ML-r2SCAN meta-GGA gives the (010) surface of YVRh2Sb2 in Pmn21 an ionization potential (IP) of 3.60 eV.

ML-r2SCAN meta-GGA gives rhombohedral Li$_{2}$AcPuO$_{6}$(3$\bar{1}$$\bar{2}$1) in R$\bar{3}$ an ionization potential (IP) of 5.59 eV.

ML-r2SCAN meta-GGA predicts that triclinic RbAg$_{2}$VSe$_{3}$S(115) in P$\bar{1}$ has an ionization potential (IP) of 5.02 eV.

ML-r2SCAN meta-GGA predicts that orthorhombic MgSc$_{2}$O$_{4}$(110) in Imma has an ionization potential (IP) of 5.69 eV.

ML-r2SCAN+rVV10 predicts that the (100) surface of Gd7PbSe7I9 in P-421m has an ionization potential (IP) of 5.72 eV.

ML-r2SCAN meta-GGA predicts that tetragonal Sn(PO$_{4}$)F(001) in P4/n has an ionization potential (IP) of 9.11 eV.

ML-r2SCAN meta-GGA predicts that tetragonal InCu$_{2}$BSe$_{2}$S$_{2}$(100) in I$\bar{4}$ has an ionization potential (IP) of 5.17 eV.

ML-r2SCAN meta-GGA gives the (110) face of TaPaRb2O6 in Fm-3m an ionization potential (IP) of 5.91 eV.

ML-r2SCAN meta-GGA gives Bi1 F4 Na1(111) in Pnma, orthorhombic an ionization potential (IP) of 7.45 eV.

ML-r2SCAN meta-GGA predicts that orthorhombic K$_{2}$SrMgCu$_{2}$N$_{6}$O$_{14}$(011) in Fmmm has an ionization potential (IP) of 4.98 eV.

ML-r2SCAN meta-GGA gives rhombohedral Mg$_{3}$B$_{18}$C$_{2}$(0001) in R$\bar{3}$m an ionization potential (IP) of 4.44 eV.

ML-r2SCAN meta-GGA predicts that monoclinic AlFePO$_{4}$(100) in P2/m has an ionization potential (IP) of 4.85 eV.